Ta2N (P-3m1)
functional: ML-DFT-r2SCAN
net magnetization: 0.000 μB/atom

TiHfFe₂ (P4/mmm)
functional: ML-DFT-r2SCAN
net magnetization: 0.000 μB/atom

MnCSb2O8 (Cmmm)
functional: ML-r²SCAN+U
net magnetization: 0.000 μB/atom

RbLi2InHgSbO6 (P21/c)
functional: ML-DFT-r2SCAN
net magnetization: 0.000 μB/atom

PbCdSe2 (R-3m)
functional: ML-DFT-PBEsol
net magnetization: 0.000 μB/atom

Ag2CdSiTe4 (I-42m)
functional: ML-HSE06+D3
net magnetization: 0.000 μB/atom

Hf₃Zr₂H₅N₅ (P2₁/m)
functional: ML-DFT-r2SCAN
net magnetization: 0.000 μB/atom

NaCuCdS₂ (P-1)
functional: ML-r²SCAN+rVV10
net magnetization: 0.000 μB/atom